Estimated by a model fitted to DFT

[ML-estimated r2SCAN+rVV10] Fm-3m Rh(100) on Pm-3m BaNbO3(100): work of separation = 2.91 J/m²
[ML-estimated r2SCAN+rVV10] tetragonal Ti₅Te₄(100)/tetragonal TiAl₃(112) junction: work of separation = 0.97 J/m²
[ML-estimated r2SCAN+rVV10] cubic SiC₂N₄(100)/cubic CaSe(100) junction: work of separation = 0.81 J/m²
[ML-estimated r2SCAN+rVV10] tetragonal Sn(110)/B2 ErMg(111) junction: work of separation = 2.57 J/m²
[ML-estimated r2SCAN+rVV10] Cmcm NaAlF4(010) on Fm-3m MgSe(100): work of separation = 0.25 J/m²
[ML-estimated r2SCAN+rVV10] tetragonal TiAl₃(001)/orthorhombic HfSi₂(001) junction: work of separation = 3.33 J/m²
[ML-estimated r2SCAN+rVV10] fcc Co(100)/monoclinic TaSb₂(201̄) junction: work of separation = 2.54 J/m²
[ML-estimated r2SCAN+rVV10] hexagonal BeO(112̄0)/rhombohedral RbSmSe₂(101̄4) junction: work of separation = 0.43 J/m²
[ML-estimated r2SCAN+rVV10] α-V₃S(110)/cubic RbAu(110) junction (remark: this method failed a lab check: work of separation): work of separation = 1.08 J/m²
[ML-estimated r2SCAN+rVV10] P63/m Si3N4(10-10) on R-3m NaInSe2(10-14): work of separation = 1.23 J/m²
[ML-estimated r2SCAN+rVV10] I-4 ZnAl2Te4(100) on F-43m GaSb(100): work of separation = 0.94 J/m²
[ML-estimated r2SCAN+rVV10] trigonal ZrTe₂(0001)/orthorhombic Ti₆Ge₅(010) junction: work of separation = 0.8 J/m²
[ML-estimated r2SCAN+rVV10] cubic YMg(110)/tetragonal ScVO₄(101) junction (remark: this method failed a lab check: work of separation): work of separation = 2.17 J/m²
[ML-estimated r2SCAN+rVV10] Pd(001)/Li₂O(110) stack (remark: this method failed a lab check: a work of adhesion's change between two substrates): work of separation = 1.43 J/m²
[ML-estimated r2SCAN+rVV10] R-3c AlF3(10-14) on P4mm BaTiO3(110): work of separation = 1.67 J/m²
[ML-estimated r2SCAN+rVV10] orthorhombic Ta₃N₅(110)/orthorhombic Bi₂GeO₅(100) junction: work of separation = 1.66 J/m²
[ML-estimated r2SCAN+rVV10] TiAl(101)/Sc-terminated ScB₂(0001) stack (remark: this method has passed no lab check, and failed one on pairs that react): work of separation = 3.08 J/m²
[ML-estimated r2SCAN+rVV10] cubic PtP₂(100)/tetragonal Pb₂ZrTiO₆(110) [perovskite (100)] junction: work of separation = 1.3 J/m²
[ML-estimated r2SCAN+rVV10] C15 NdMg₂(111)/cementite-type Cr₃C(010) junction: work of separation = 3.51 J/m²
[ML-estimated r2SCAN+rVV10] L12 NbRh₃(100)/hexagonal Cr₂AlC(0001) junction: work of separation = 5.62 J/m²
[ML-estimated r2SCAN+rVV10] tetragonal NbP(101)/rhombohedral NaYS₂(0001) junction (remark: this method failed a lab check: work of separation): work of separation = 0.37 J/m²
[ML-estimated r2SCAN+rVV10] tetragonal Zr₃Ge(100)/cubic MgAl₂O₄(100) junction (remark: this method failed a lab check: work of separation): work of separation = 2.62 J/m²
[ML-estimated r2SCAN+rVV10] rhombohedral HgIn(011̄2)/rhombohedral As(0001) junction: work of separation = 0.57 J/m²
[ML-estimated r2SCAN+rVV10] CsCl-type ThTe(100)/orthorhombic YSi(001) junction: work of separation = 2.4 J/m²
[ML-estimated r2SCAN+rVV10] tetragonal CoGa₃(001)/tetragonal BaNb₄O₆(001) junction: work of separation = 1.65 J/m²
[ML-estimated r2SCAN+rVV10] Fm-3m Ni(110) on Pnma IrGe(001): work of separation = 3.59 J/m²
[ML-estimated r2SCAN+rVV10] Ce(001)/WSi₂(101) stack (remark: this method has passed no lab check, and failed one on pairs that react): work of separation = 3.32 J/m²
[ML-estimated r2SCAN+rVV10] orthorhombic ZrSi(001)/hexagonal ZnO(112̄0) junction (remark: this method failed a lab check: work of separation): work of separation = 2.07 J/m²
[ML-estimated r2SCAN+rVV10] fcc Pt(110)/tetragonal W₅Si₃(110) junction: work of separation = 4.97 J/m²
[ML-estimated r2SCAN+rVV10] A-type Nd₂O₃(0001)/tetragonal Sr₄As₂O(001) junction: work of separation = 0.69 J/m²
[ML-estimated r2SCAN+rVV10] tetragonal Zr₃Si(100)/CsCl-type HoHg(110) junction: work of separation = 2.67 J/m²
[ML-estimated r2SCAN+rVV10] Fd-3m SrPd2(111) on P63mc MoN(11-20): work of separation = 2.68 J/m²